Estimated by a model fitted to DFT

compound, method, remark, work of separation [J/m²]
Zr₃AlN(001) deposited on Ta(110), ML-predicted r²SCAN+rVV10, -, 3.7
Ta₂Se(001) deposited on MoO₃(100), ML-predicted r²SCAN+rVV10, this method failed a lab check: work of separation, 0.4
NdGaO₃(001) deposited on ZnPtF₆(011̄2), ML-predicted r²SCAN+rVV10, -, 1.4
Pm-3m LaMg(110) on I4/mcm Ni2B(101), ML-predicted r²SCAN+rVV10, -, 3.4
Sr₃P₄(100) deposited on Lu₂Si₂O₇(110), ML-predicted r²SCAN+rVV10, -, 0.9
I4/m Nb4N5(100) on C2 Ni5Ge3(100), ML-predicted r²SCAN+rVV10, -, 2.6
P63/mmc Hf(10-11) on C2/m Pt3Si(110), ML-predicted r²SCAN+rVV10, -, 5.1
TiAlN₂(001) [rock salt (100)] deposited on AlO₂H(100), ML-predicted r²SCAN+rVV10, this method failed a lab check: work of separation, 1.2
FeNi₃(110) deposited on V₂AlC(0001), ML-predicted r²SCAN+rVV10, -, 5.4
WTe₂(001) deposited on CaTi₂O₄(010), ML-predicted r²SCAN+rVV10, -, 0.8
Dy(101̄0) deposited on ScPt₃(100), ML-predicted r²SCAN+rVV10, -, 4.3
P63/mmc Re(0001) on P63/mmc Tb(0001), ML-predicted r²SCAN+rVV10, -, 3.7
P63/mmc Ti3SiC2(0001) on Pm-3m HfIr3(111), ML-predicted r²SCAN+rVV10, -, 5
Yb(100) deposited on Nb₂GaC(0001), ML-predicted r²SCAN+rVV10, -, 2.6
TbAs(100) deposited on Zr₃Te(100), ML-predicted r²SCAN+rVV10, -, 1.9
PtIn₂(111) deposited on Pd₁₃Te₃(111), ML-predicted r²SCAN+rVV10, -, 3
Im-3m Cr(111) on Pca21 HfO2(110), ML-predicted r²SCAN+rVV10, this method failed a lab check: work of separation, 2.5
LiI(110) deposited on ZnGeO₃(0001), ML-predicted r²SCAN+rVV10, -, 0.7
I4/mcm TiSb2(110) on Fm-3m TiC(100), ML-predicted r²SCAN+rVV10, -, 1.6
TmIn₃(110) deposited on Ta₂Se(001), ML-predicted r²SCAN+rVV10, -, 0.9
Ce(001) on HfO2(100) (polar orthorhombic hafnia structure), ML-predicted r²SCAN+rVV10, this method failed a lab check: a work of adhesion's change between two substrates, 1.9
PdCu₃(110) deposited on YNi₂(110), ML-predicted r²SCAN+rVV10, -, 4.2
Fm-3m Rh(111) on P6/mmm YbSi2(10-11), ML-predicted r²SCAN+rVV10, -, 3.8
LuIr₂(100) deposited on ZnO(101̄0), ML-predicted r²SCAN+rVV10, this method failed a lab check: work of separation, 2.9
PdSi(011) deposited on InN(101̄0), ML-predicted r²SCAN+rVV10, this method failed a lab check: work of separation, 2.9
ZrTe₂(0001) deposited on Ni₃N(0001), ML-predicted r²SCAN+rVV10, -, 1.5
GaS(0001) deposited on rhombohedral Al₂O₃(0001), ML-predicted r²SCAN+rVV10, -, 0.4
Ti₂O(101̄0) deposited on CuAl₂(211), ML-predicted r²SCAN+rVV10, -, 3.8
Pm-3m ZrRh3(100) on Im-3m Li(100), ML-predicted r²SCAN+rVV10, -, 2.9
Ag₃AsS₄(010) deposited on La₃TaO₇(110), ML-predicted r²SCAN+rVV10, -, 0.8
AgAlTe₂(103) deposited on Li₂O(111), ML-predicted r²SCAN+rVV10, -, 0.3
Pca21 CoAsS(010) on I4/mmm Rb2HgO2(101), ML-predicted r²SCAN+rVV10, -, 0.3